Estimates from a network trained on simulations

According to ML-r²SCAN+rVV10, melt-quenched amorphous Hf7Ge17Te70Se6 (remark: a learned potential made the glass) has a dens. of 5.59 g/cm³.
According to ML-r²SCAN+rVV10, amorphous Ge46Si10Te35Se9 (remark: a learned potential made the glass) has a dens. of 5.05 g/cm³.
At the ML-r²SCAN+rVV10 level, amorphous Ge35In2Se63 (remark: a learned potential made the glass) shows a dens. of 4.35 g/cm³.
According to ML-r²SCAN+rVV10, amorphous B80Hf17Mo3 oxide (remark: a learned potential made the glass) has a dens. of 3.41 g/cm³.
At the ML-r²SCAN+rVV10 level, melt-quenched amorphous 47.1Ta2O5·33.8ZrO2·19.1SiO2 (remark: a learned potential made the glass) shows a dens. of 6.48 g/cm³.
At the ML-r²SCAN+rVV10 level, amorphous Ge35As14Te51 (remark: a learned potential made the glass) shows a dens. of 5.34 g/cm³.
According to ML-r²SCAN+rVV10, melt-quenched amorphous In24Al20Te56 (remark: a learned potential made the glass) has a dens. of 5.13 g/cm³.
At the ML-r²SCAN+rVV10 level, melt-quenched amorphous 64SnO2·36WO3 (remark: a learned potential made the glass) shows a dens. of 6.37 g/cm³.
According to ML-r²SCAN+rVV10, melt-quenched amorphous 68.1In2O3·23.5SnO2·8.4GeO2 (remark: a learned potential made the glass) has a dens. of 6.75 g/cm³.
At the ML-r²SCAN+rVV10 level, melt-quenched amorphous 39.2Ta2O5·23.3Sc2O3·33.3WO3·4.2Ga2O3 (remark: a learned potential made the glass) shows a dens. of 6.39 g/cm³.
At the ML-r²SCAN+rVV10 level, amorphous Si96Mo4 oxynitride with 82% N (remark: a learned potential made the glass) shows a dens. of 3.12 g/cm³.
At the ML-r²SCAN+rVV10 level, melt-quenched amorphous (Ga2O3)0.82(Y2O3)0.18 (remark: a learned potential made the glass) shows a dens. of 5.21 g/cm³.
At the ML-r²SCAN+rVV10 level, melt-quenched amorphous Ge15Si26Se29S30 (remark: a learned potential made the glass) shows a dens. of 2.99 g/cm³.
At the ML-r²SCAN+rVV10 level, melt-quenched amorphous (TiO2)0.66(SnO2)0.29(GeO2)0.05 (remark: a learned potential made the glass) shows a dens. of 4.78 g/cm³.
According to ML-r²SCAN+rVV10, amorphous Ti46Al27Hf27 oxynitride with 6% N (remark: a learned potential made the glass) has a dens. of 5.55 g/cm³.
At the ML-r²SCAN+rVV10 level, melt-quenched amorphous (ZrO2)0.6(TiO2)0.33(SiO2)0.07 (remark: a learned potential made the glass) shows a dens. of 4.80 g/cm³.
According to ML-r²SCAN+rVV10, melt-quenched amorphous Si0.64Ca0.36O0.98N0.44 (remark: a learned potential made the glass) has a dens. of 2.83 g/cm³.
At the ML-r²SCAN+rVV10 level, melt-quenched amorphous Ag65As31Se4 (remark: a learned potential made the glass) shows a dens. of 8.13 g/cm³.
At the ML-r²SCAN+rVV10 level, amorphous Zr60Al34B6 oxide (remark: a learned potential made the glass) shows a dens. of 4.69 g/cm³.
According to ML-r2SCAN, melt-quenched amorphous Ge41Si6N53 (remark: a learned potential made the glass) has a dens. of 4.64 g/cm³.
At the ML-r2SCAN level, a-Ni82Nb10Hf8 (remark: a learned potential made the glass) shows a dens. of 9.90 g/cm³.
At the ML-r²SCAN+rVV10 level, amorphous Mg38Sr35Zr27 oxide (remark: a learned potential made the glass) shows a dens. of 4.30 g/cm³.
According to ML-r²SCAN+rVV10, melt-quenched amorphous Ge37Te21S42 (remark: a learned potential made the glass) has a dens. of 3.87 g/cm³.
According to ML-r2SCAN, a-Zr51Fe49 (remark: a learned potential made the glass) has a dens. of 7.01 g/cm³.
According to ML-r²SCAN+rVV10, melt-quenched amorphous 77.8SiO2·8.1Al2O3·14.1ZrO2 (remark: a learned potential made the glass) has a dens. of 2.64 g/cm³.
At the ML-r2SCAN level, a-Nb40Fe32Mg28 (remark: a learned potential made the glass) shows a dens. of 5.98 g/cm³.
According to ML-r²SCAN+rVV10, amorphous Zn87Sr13 oxide (remark: a learned potential made the glass) has a dens. of 5.35 g/cm³.
At the ML-r²SCAN+rVV10 level, melt-quenched amorphous Ge23Sb31Te26Se20 (remark: a learned potential made the glass) shows a dens. of 5.51 g/cm³.
According to ML-r²SCAN+rVV10, melt-quenched amorphous 72.6HfO2·21Al2O3·6.4La2O3 (remark: a learned potential made the glass) has a dens. of 7.45 g/cm³.
At the ML-r2SCAN level, a-Zr66Nb16Si18 (remark: a learned potential made the glass) shows a dens. of 6.44 g/cm³.
According to ML-r²SCAN+rVV10, amorphous Bi72Zn28 oxynitride with 50% N (remark: a learned potential made the glass) has a dens. of 7.55 g/cm³.
At the ML-r²SCAN+rVV10 level, amorphous Al70Si22Zr4Sr4 oxide (remark: a learned potential made the glass) shows a dens. of 3.12 g/cm³.